Ag(SO<sub>2</sub>)(PF<sub>6</sub>) (P2<sub>1</sub>/c, No. 14)
functional: ML-r2SCAN
clamped-ion permittivity ε<sub>∞</sub> computed with the r2SCAN functional: 2.25

CuCdAlTe<sub>3</sub> (Cm, No. 8)
functional: ML-HSEsol
electronic part of the relative permittivity (ε<sub>el</sub>): 7.63